Machine-learning estimates, not calculations

CsF (100) grown on RuTe2 (100); surrogate r2SCAN+rVV10; work of separation W_sep: 0.25 J m-2
R-3c Cr2O3(01-12) on Pmc21 AlGaN2(100) [wurtzite (11-20)]; surrogate r2SCAN+rVV10; work of separation W_sep: 3.7 J m-2